Machine-learning estimates, not calculations

Q: What does surrogate HSE give for a sodium interstitial defect next to tantalum at the hafnium position in baddeleyite-type HfO2?
A: The Eb (Ta_Hf^× + Na_i^• -> (Ta_Hf–Na_i)^•, positive means attraction) is 0.19 eV.